Q: What does ML-DFT (r2SCAN) give for a (11-2) slab of monoclinic Ca3Sr2Si2N6 (C2/m, #12)?
A: The ionization potential (IP) is 2.47 eV.

Task: estimate the ML-hybrid DFT (HSE06) result for trigonal AlY2O3N (P3m1, #156).
Answer: estimated energy gap 3.73 eV

Task: estimate the ML-r2SCAN+rVV10 result for bilayer VGeTe3 (remark: this method failed a lab check).
Answer: ideal work of separation 0.299 J m-2

Task: estimate the ML-DFT (r2SCAN) result for rhombohedral K2GeI6O18 (R-3, #148) (absolute temperature 300 K).
Answer: lattice thermal conductivity without isotope scattering 1.53 W/m-K

Q: What does an ML model of a learned potential give for Ga19Se73Si8 glass?
A: The mass density ρ_m is 4.09 g/cm3.

Q: What does ML-DFT (r2SCAN) give for monoclinic PdLi2F4 (P2_1/c, #14)?
A: The m_h is 5.0 m0.

Task: estimate the ML-r2SCAN+rVV10 with HSE06 band edges result for P21/c MoO2(010) on P42/mnm TiO2(101) (remark: this method failed a lab check).
Answer: Φ_Bn 0.90 eV

Q: What does ML-DFT (r2SCAN) give for H solute in hcp Co at 800 K?
A: The intergranular segregation free energy is -0.17 eV.

Q: What does ML-DFT (r2SCAN) give for amorphous In83Zn10C7 oxide (remark: a learned potential made the glass)?
A: The static relative permittivity is 15.6.

Task: estimate the ML-r2SCAN with HSE06 band edges result for ScRu on ZnSe(110) (remark: this method failed a lab check).
Answer: Φ_Bn 0.54 eV

Q: What does an ML model of a dielectric-dependent hybrid with spin–orbit coupling give for KTaO3/PbSnO3, coherently strained to (001)-oriented SrTiO3 (remark: this method failed a lab check)?
A: The conduction band offset of PbSnO3 with respect to KTaO3 is 0.09 eV.

Task: estimate the ML-r2SCAN+U result for orthorhombic SnTi3O8 (Pmma, #51).
Answer: m_h 2.20 m0

Q: What does ML-HSE06 with spin–orbit coupling give for Si/Si0.15625Ge0.84375 on Si0.59Ge0.41(001) (remark: this method failed a lab check)?
A: The conduction band offset of Si0.15625Ge0.84375 with respect to Si is 0.58 eV.

Q: What does ML-DFT (PBEsol) give for In7Si2 (P4/mmm)?
A: The room-temperature resistivity is 14.8 μΩ cm.

Task: estimate the ML-DFT (r2SCAN) result for V4SiGeAs4Se12 (C2/c) (at 300 K).
Answer: lattice thermal conductivity without isotope scattering 2.37 W/m-K

Q: What does ML-DFT (r2SCAN) give for Mo as a dilute alloying solute in bcc elemental chromium?
A: The solution energy relative to the elemental solute is 0.59 eV.